Machine-learning estimates, not calculations

1. tetragonal zirconia, Vac_Zr-mediated Zn_Zr diffusion, charge state -6: ML-predicted r2SCAN meta-GGA migration barrier 2.54 eV
2. silicon (Si), silicon vacancy paired with chromium at an interstitial site: ML-estimated HSE06 hybrid DFT (remark: shallow levels aren't counted) (+/0) donor level above the valence band 0.27 eV
3. 3C-silicon carbide, Vac_Si-mediated Sn_Si diffusion, charge state +4: surrogate r2SCAN meta-GGA migration barrier 6.14 eV
4. gallium antimonide (GaSb), molybdenum on the gallium site paired with carbon at an interstitial site: ML-HSE06 hybrid DFT binding energy for Mo_Ga[+] + C_i[0] → (Mo_Ga-C_i)[+] (isolated defects minus complex) 0.56 eV
5. SnO (P4/nmm), Te migration by the interstitial mechanism, tetragonal, charge -2: surrogate r2SCAN meta-GGA migration barrier 0.73 eV
6. zinc-blende Si0.5Ge0.5, boron on the germanium site paired with nickel at an interstitial site, compositionally ordered alloy: estimated HSE06 hybrid DFT (remark: shallow levels aren't counted) (0/-) acceptor level below the conduction band 0.69 eV
7. Y2O3 (Ia-3), Co migration by the interstitial mechanism, bixbyite, charge +3: surrogate r2SCAN meta-GGA migration barrier 1.55 eV
8. gallium arsenide (GaAs), selenium on the arsenic site paired with lithium at an interstitial site: ML-estimated HSE06 hybrid DFT binding energy for Se_As[+] + Li_i[+] → (Se_As-Li_i)[2+] (isolated defects minus complex) -0.42 eV
9. IGZO (InGaZnO4) (#10), tungsten on the indium site paired with tungsten on the indium site, compositionally ordered alloy: surrogate HSE06 hybrid DFT (remark: shallow levels aren't counted) (3+/2+) triple donor level above the valence band 2.42 eV
10. beta-Ga2O3 (C2/m), Ta on Ga's site next to interstitial H: estimated HSE06 hybrid DFT (remark: shallow levels aren't counted) (2+/+) double donor level above the valence band 3.34 eV
11. ordered Hf0.5Zr0.5O2 (#7), hafnium antisite on the oxygen site paired with tantalum on the hafnium site, compositionally ordered alloy: ML-predicted HSE06 hybrid DFT (remark: shallow levels aren't counted) (3+/2+) triple donor level above the valence band 3.49 eV
12. bulk 2H-tungsten disulfide, Ge_i diffusion, charge state 0: ML-predicted r2SCAN meta-GGA migration barrier 0.98 eV